Values estimated by a neural network for real and hypothetical materials (not calculations).

We ran ML-r²SCAN on the niobium lead carbide Nb3Pb2C (P4132) and found that its average linear thermal expansivity at T = 300 K is 9.1 10⁻⁶/K.

When intermetallic Y26Sc6Mn3Ga3 (P4/nmm) is calculated with ML-r2SCAN, quasi-harmonic to first order, the r²SCAN orientation-averaged coefficient of linear thermal expansion at 300 K is 10.7 10⁻⁶/K.

We ran ML-r2SCAN, quasi-harmonic to first order on LaMgAg2 (Fm-3m) and found that its r²SCAN orientation-averaged coefficient of linear thermal expansion at 300 K is 19.5 10⁻⁶/K.

When ScZrO2N (P21) is calculated with ML-r2SCAN, quasi-harmonic to first order, the r²SCAN orientation-averaged coefficient of linear thermal expansion at 300 K is 6.3 10⁻⁶/K.

When Ge2TeS (Pm) is calculated with ML-r2SCAN+rVV10, the average linear thermal expansivity at T = 300 K is 13.3 10⁻⁶/K.

When Ta2TiCO2 (Amm2) is calculated with ML-r²SCAN, the average linear thermal expansivity at T = 300 K is 5.4 10⁻⁶/K.

We ran ML-r2SCAN+U on the cobalt hafnium oxide CoHfO3 (R-3c) and found that its average linear thermal expansivity at T = 300 K is 5.6 10⁻⁶/K.

We ran ML-r2SCAN, quasi-harmonic to first order on the plutonium iron carbide PuFeC2 (Pm) and found that its r²SCAN orientation-averaged coefficient of linear thermal expansion at 300 K is 8.0 10⁻⁶/K.

We ran ML-r2SCAN, quasi-harmonic to first order on the scandium tin oxide Sc2SnO5 (C2/c) and found that its r²SCAN orientation-averaged coefficient of linear thermal expansion at 300 K is 4.7 10⁻⁶/K.

We ran ML-r2SCAN, quasi-harmonic to first order on AlNbO3 (Pca21) and found that its r²SCAN orientation-averaged coefficient of linear thermal expansion at 300 K is 2.9 10⁻⁶/K.

When the platinum hafnium oxide PtHfO4 (P2/c) is calculated with ML-r2SCAN, quasi-harmonic to first order, the r²SCAN orientation-averaged coefficient of linear thermal expansion at 300 K is 3.2 10⁻⁶/K.

We ran ML-r²SCAN on the magnesium indium aluminum oxide Mg4InAlO7 (P63/mmc) and found that its average linear thermal expansivity at T = 300 K is 5.5 10⁻⁶/K.

We ran ML-r2SCAN, quasi-harmonic to first order on FePO4 (Cmcm) and found that its r²SCAN orientation-averaged coefficient of linear thermal expansion at 300 K is 9.3 10⁻⁶/K.

We ran ML-r2SCAN, quasi-harmonic to first order on CsCl-type CoSc and found that its r²SCAN orientation-averaged coefficient of linear thermal expansion at 300 K is 11.1 10⁻⁶/K.

We ran ML-r2SCAN, quasi-harmonic to first order on SiGe3Pt8O24 (P-31m) and found that its r²SCAN orientation-averaged coefficient of linear thermal expansion at 300 K is 4.9 10⁻⁶/K.

When the niobium copper nickel selenide Nb2Cu4NiSe7 (Imm2) is calculated with ML-r²SCAN, the average linear thermal expansivity at T = 300 K is 11.8 10⁻⁶/K.

When the nickel manganese oxide Ni9MnO10 (C2/m) is calculated with ML-r2SCAN+U, the average linear thermal expansivity at T = 300 K is 9.7 10⁻⁶/K.

We ran ML-r2SCAN, quasi-harmonic to first order on ZnBeB4S8 (Pmn21) and found that its r²SCAN orientation-averaged coefficient of linear thermal expansion at 300 K is 7.0 10⁻⁶/K.

We ran ML-r²SCAN on La2EuScO6 (Pnma) and found that its average linear thermal expansivity at T = 300 K is 8.5 10⁻⁶/K.

We ran ML-r²SCAN on the niobium ruthenium antimonide NbRuSb (F-43m) and found that its average linear thermal expansivity at T = 300 K is 6.0 10⁻⁶/K.

When WRh5Ir6NbTi5 (C2/m) is calculated with ML-r2SCAN, quasi-harmonic to first order, the r²SCAN orientation-averaged coefficient of linear thermal expansion at 300 K is 7.4 10⁻⁶/K.

When intermetallic YIr2 (Imma) is calculated with ML-r²SCAN, the average linear thermal expansivity at T = 300 K is 7.7 10⁻⁶/K.

We ran ML-r²SCAN on MnS (Fm-3m) and found that its average linear thermal expansivity at T = 300 K is 15.1 10⁻⁶/K.

We ran ML-r²SCAN on Zn3Ba3P3Cl2F (P-1) and found that its average linear thermal expansivity at T = 300 K is 16.9 10⁻⁶/K.